A fitted model's guesses (not first-principles results).

ML-r²SCAN with hybrid band edges run on Al₂Ti₂O₇ on 1L MoSe₂ (remark: a learned potential made the glass; this method failed a lab check) finished: electron barrier height = 0.57 eV
ML-r²SCAN with hybrid band edges run on TiO₁.₇₁N₀.₁₉ on InGaAs₂ (remark: a learned potential made the glass; this method failed a lab check) finished: electron barrier height = 1.24 eV
ML-r²SCAN with hybrid band edges run on amorphous Si0.9Y0.1O1.95 on InGaAs2 (remark: a learned potential made the glass; this method failed a lab check) finished: electron barrier height = 4.48 eV
ML-r²SCAN with hybrid band edges run on Si₀.₈Ti₀.₂O₂ on GaN (remark: a learned potential made the glass; this method failed a lab check) finished: electron barrier height = 2.43 eV
ML-r²SCAN with hybrid band edges run on Si₀.₆Nb₀.₄O₁.₆N₀.₄ on 4H-SiC (remark: a learned potential made the glass; this method failed a lab check) finished: electron barrier height = 0.44 eV
ML-r²SCAN with hybrid band edges run on Ca₀.₈Ti₀.₂O₁.₂ on InAlAs₂ (remark: a learned potential made the glass; this method failed a lab check) finished: electron barrier height = 1.63 eV
ML-r²SCAN with hybrid band edges run on Be₀.₆Tb₀.₄O₁.₂ on 1L WS₂ (remark: a learned potential made the glass; this method failed a lab check; 4f levels left out) finished: electron barrier height = 3.27 eV
ML-r²SCAN with hybrid band edges run on Ho₀.₇Si₀.₃O₁.₆₅ on 4H-SiC (remark: a learned potential made the glass; this method failed a lab check; 4f levels left out) finished: electron barrier height = 1.02 eV